Machine-learning estimates, not calculations

With surrogate r2SCAN+rVV10, we obtain for Au(100) on LaOS(110) (remark: this method failed a lab check: work of separation) a work of separation of 0.9 J/m².

With surrogate r2SCAN+rVV10, we obtain for CaSO$_4$(001) on trigonal La$_2$O$_3$(0001) a work of separation of 0.7 J/m².

With surrogate r2SCAN+rVV10, we obtain for Hf$_2$N$_2$S(0001) on CaAgP(10$\bar{1}$0) a work of separation of 1.1 J/m².

With surrogate r2SCAN+rVV10, we obtain for W$_2$C(101) on BaAg$_5$(10$\bar{1}$0) a work of separation of 2.8 J/m².

With surrogate r2SCAN+rVV10, we obtain for MoSi$_2$(101) on ThRh$_3$(100) a work of separation of 5 J/m².

With surrogate r2SCAN+rVV10, we obtain for I41/amd YSi2(101) on I4/mmm Sr3Ti2O7(001) (remark: this method failed a lab check: work of separation) a work of separation of 1.3 J/m².

Calculations on the Zn(0001)/Re-terminated ReB$_2$(0001) (rhenium diboride type) interface with surrogate r2SCAN+rVV10 (remark: this method has passed no lab check, and failed one on pairs that react) yield a work of separation of 3.1 J/m².

Calculations on Na(100) on Li(111) with surrogate r2SCAN+rVV10 yield a work of separation of 0.6 J/m².